According to ML-r²SCAN, Zr20Sc3N19 [P4/nbm] has a ρ(300 K) of 39.0 uOhm cm.